Estimates for ideal, clean interfaces

With surrogate r²SCAN+rVV10, we obtain for W5Si3 (100) on ScNi2 (100) an ideal work of separation of 3.55 J/m².